{"formula": "β-(AlxGa1−x)2O3 (x = 0.125)/β-Ga2O3 interface (substrate: β-Al0.75Ga1.25O3(010))", "xc": "an ML model of a dielectric-dependent hybrid + SOC", "remark": "this method failed a lab check", "conduction-band offset (β-Ga2O3 minus β-Al0.25Ga1.75O3) [eV]": -0.26}
{"formula": "AgNbO3/PbTiO3 interface (substrate: GdScO3(001))", "xc": "an ML model of a dielectric-dependent hybrid + SOC", "remark": "this method failed a lab check", "conduction-band offset (PbTiO3 minus AgNbO3) [eV]": 0.45}
{"formula": "NaTaO3/PbSnxTi1−xO3 (x = 0.25) interface (substrate: SrHfO3(001))", "xc": "an ML model of a dielectric-dependent hybrid + SOC", "remark": "this method failed a lab check", "conduction-band offset (PbSn0.25Ti0.75O3 minus NaTaO3) [eV]": -0.50}
{"formula": "KTaO3/BiAlxSc1−xO3 (x = 0.25) interface (substrate: NaSbO3(001))", "xc": "an ML model of a dielectric-dependent hybrid + SOC", "remark": "this method failed a lab check", "conduction-band offset (BiAl0.25Sc0.75O3 minus KTaO3) [eV]": 0.70}
{"formula": "β-Al0.25In0.25Ga1.5O3/β-(AlxGa1−x)2O3 (x = 0.25) interface (substrate: β-Al0.75Ga1.25O3(001))", "xc": "an ML model of a dielectric-dependent hybrid + SOC", "remark": "this method failed a lab check", "conduction-band offset (β-Al0.5Ga1.5O3 minus β-Al0.25In0.25Ga1.5O3) [eV]": 0.45}
{"formula": "KTaxNb1−xO3 (x = 0.75)/BaxPb1−xTiO3 (x = 0.5) interface (substrate: SrTiO3(001))", "xc": "an ML model of a dielectric-dependent hybrid + SOC", "remark": "this method failed a lab check", "conduction-band offset (Ba0.5Pb0.5TiO3 minus KTa0.75Nb0.25O3) [eV]": 0.09}
{"formula": "SrZrO3/Ba0.5Pb0.5ZrO3 on LaScO3(001)", "xc": "an ML model of a dielectric-dependent hybrid + SOC", "remark": "this method failed a lab check", "conduction-band offset (Ba0.5Pb0.5ZrO3 minus SrZrO3) [eV]": -0.75}
{"formula": "SrSnO3/SrZrO3 interface (substrate: BaSnO3(001))", "xc": "an ML model of a dielectric-dependent hybrid + SOC", "remark": "this method failed a lab check", "conduction-band offset (SrZrO3 minus SrSnO3) [eV]": 2.01}
{"formula": "PbGeO3/KxNa1−xNbO3 (x = 0.5) interface (substrate: PrScO3(001))", "xc": "an ML model of a dielectric-dependent hybrid + SOC", "remark": "this method failed a lab check", "conduction-band offset (K0.5Na0.5NbO3 minus PbGeO3) [eV]": 1.28}
{"formula": "β-Ga2O3/β-(InxGa1−x)2O3 (x = 0.25) interface (substrate: β-In0.25Ga1.75O3(010))", "xc": "an ML model of a dielectric-dependent hybrid + SOC", "remark": "this method failed a lab check", "conduction-band offset (β-In0.5Ga1.5O3 minus β-Ga2O3) [eV]": -0.40}
{"formula": "LaScO3/BaTi0.25Ge0.75O3 on LaScO3(001)", "xc": "an ML model of a dielectric-dependent hybrid + SOC", "remark": "this method failed a lab check", "conduction-band offset (BaTi0.25Ge0.75O3 minus LaScO3) [eV]": -3.08}
{"formula": "β-(AlxGa1−x)2O3 (x = 0.625)/β-(AlxGa1−x)2O3 (x = 0.75) interface (substrate: β-AlIn0.25Ga0.75O3(010))", "xc": "an ML model of a dielectric-dependent hybrid + SOC", "remark": "this method failed a lab check", "conduction-band offset (β-Al1.5Ga0.5O3 minus β-Al1.25Ga0.75O3) [eV]": 0.18}
{"formula": "CaxPb1−xSnO3 (x = 0.5)/La0.5Y0.5Al0.25Lu0.75O3 interface (substrate: LaInO3(001))", "xc": "an ML model of a dielectric-dependent hybrid + SOC", "remark": "this method failed a lab check", "conduction-band offset (La0.5Y0.5Al0.25Lu0.75O3 minus Ca0.5Pb0.5SnO3) [eV]": 3.10}
{"formula": "β-Al1.5Ga0.5O3/β-Al0.5In0.5GaO3 on β-Al1.5Ga0.5O3(−201)", "xc": "an ML model of a dielectric-dependent hybrid + SOC", "remark": "this method failed a lab check", "conduction-band offset (β-Al0.5In0.5GaO3 minus β-Al1.5Ga0.5O3) [eV]": -1.37}
{"formula": "PbZrxTi1−xO3 (x = 0.25)/KTaxNb1−xO3 (x = 0.25) interface (substrate: Sr0.5Pb0.5SnO3(001))", "xc": "an ML model of a dielectric-dependent hybrid + SOC", "remark": "this method failed a lab check", "conduction-band offset (KTa0.25Nb0.75O3 minus PbZr0.25Ti0.75O3) [eV]": -0.29}
{"formula": "BaxPb1−xZrO3 (x = 0.5)/BaTixGe1−xO3 (x = 0.25) interface (substrate: K0.5Ag0.5TaO3(001))", "xc": "an ML model of a dielectric-dependent hybrid + SOC", "remark": "this method failed a lab check", "conduction-band offset (BaTi0.25Ge0.75O3 minus Ba0.5Pb0.5ZrO3) [eV]": -1.39}
{"formula": "La0.5Bi0.5LuO3/Ba0.5Pb0.5HfO3 on La0.5Bi0.5In0.5Y0.5O3(001)", "xc": "an ML model of a dielectric-dependent hybrid + SOC", "remark": "this method failed a lab check", "conduction-band offset (Ba0.5Pb0.5HfO3 minus La0.5Bi0.5LuO3) [eV]": -0.03}
{"formula": "β-(InxGa1−x)2O3 (x = 0.125)/β-AlxIn1−xGaO3 (x = 0.5) interface (substrate: β-Al1.25Ga0.75O3(−201))", "xc": "an ML model of a dielectric-dependent hybrid + SOC", "remark": "this method failed a lab check", "conduction-band offset (β-Al0.5In0.5GaO3 minus β-In0.25Ga1.75O3) [eV]": 0.11}
{"formula": "CaSnO3/Ba0.5Pb0.5Sn0.25Ti0.75O3 interface (substrate: CaTiO3(001))", "xc": "an ML model of a dielectric-dependent hybrid + SOC", "remark": "this method failed a lab check", "conduction-band offset (Ba0.5Pb0.5Sn0.25Ti0.75O3 minus CaSnO3) [eV]": -1.05}
{"formula": "β-Al1.5In0.25Ga0.25O3/β-AlGaO3 interface (substrate: β-Ga2O3(−201))", "xc": "an ML model of a dielectric-dependent hybrid + SOC", "remark": "this method failed a lab check", "conduction-band offset (β-AlGaO3 minus β-Al1.5In0.25Ga0.25O3) [eV]": -0.20}
{"formula": "BaTiO3/SrxPb1−xTiO3 (x = 0.5) interface (substrate: KTaO3(001))", "xc": "an ML model of a dielectric-dependent hybrid + SOC", "remark": "this method failed a lab check", "conduction-band offset (Sr0.5Pb0.5TiO3 minus BaTiO3) [eV]": 0.17}
{"formula": "Ba0.5Pb0.5Zr0.25Hf0.75O3/KTaxNb1−xO3 (x = 0.25) interface (substrate: KSbO3(001))", "xc": "an ML model of a dielectric-dependent hybrid + SOC", "remark": "this method failed a lab check", "conduction-band offset (KTa0.25Nb0.75O3 minus Ba0.5Pb0.5Zr0.25Hf0.75O3) [eV]": -1.51}
{"formula": "β-(InxGa1−x)2O3 (x = 0.125)/β-AlGaO3 interface (substrate: β-Al1.25Ga0.75O3(−201))", "xc": "an ML model of a dielectric-dependent hybrid + SOC", "remark": "this method failed a lab check", "conduction-band offset (β-AlGaO3 minus β-In0.25Ga1.75O3) [eV]": 1.05}
{"formula": "PbSnO3/SrxCa1−xHfO3 (x = 0.5) interface (substrate: SrTiO3(001))", "xc": "an ML model of a dielectric-dependent hybrid + SOC", "remark": "this method failed a lab check", "conduction-band offset (Sr0.5Ca0.5HfO3 minus PbSnO3) [eV]": 2.43}